These calculated values have been blurred a little, so none is exact

Compound; Case; Method; Migration barrier (in all three dimensions) [eV]
SiC; N_C–V_C complex in charge state +1, 3C; approximate r2SCAN; 4.17